According to ML-DFT-r2SCAN, the amorphous SiO2/HfO2 interface modified by an oxide layer of 75 at.% B and 25 at.% C on a cation basis (remark: a learned potential made the glass; this method failed a lab check; the HfO2 is largely crystalline) has a Vt shift of -0.28 V.
According to ML-DFT-r2SCAN, the amorphous SiO2/HfO2 interface modified by an oxide layer of 75 at.% Tl and 25 at.% Eu on a cation basis (remark: a learned potential made the glass; this method failed a lab check; the HfO2 is largely crystalline) has a Vt shift of -1.01 V.
At the ML-DFT-r2SCAN level, amorphous SiO2/HfO2 with an oxide layer of B (remark: a learned potential made the glass; this method failed a lab check; the HfO2 is largely crystalline) shows a Vt shift of -0.14 V.
At the ML-DFT-r2SCAN level, amorphous SiO2/HfO2 with an oxide layer of 75% Zr and 25% Pr (remark: a learned potential made the glass; this method failed a lab check; the HfO2 is largely crystalline) shows a Vt shift of -0.24 V.
At the ML-DFT-r2SCAN level, amorphous SiO2/HfO2 with an oxide layer of 50% Ac and 50% Zr (remark: a learned potential made the glass; this method failed a lab check; the HfO2 is largely crystalline) shows a Vt shift of -0.41 V.
According to ML-DFT-r2SCAN, an amorphous SiO2/HfO2 gate stack with 10.9×10¹⁴ cations/cm² in its RhO_x dipole layer (remark: a learned potential made the glass; this method failed a lab check; the HfO2 is largely crystalline) has a Vt shift of -0.36 V.
At the ML-DFT-r2SCAN level, amorphous SiO2/HfO2 with an oxide layer of 75% Be and 25% Mg (remark: a learned potential made the glass; this method failed a lab check; the HfO2 is largely crystalline) shows a Vt shift of -0.03 V.
According to ML-DFT-r2SCAN, the amorphous SiO2/HfO2 interface modified by an oxide layer of 75 at.% Pm and 25 at.% Ti on a cation basis (remark: a learned potential made the glass; this method failed a lab check; the HfO2 is largely crystalline) has a Vt shift of -0.41 V.